{"compound": "Mn₂(SO₄)₃", "space_group": "Amm2, No. 38", "method": "ML-r2SCAN+U and PBEsol+U", "high-frequency dielectric constant": 3.84}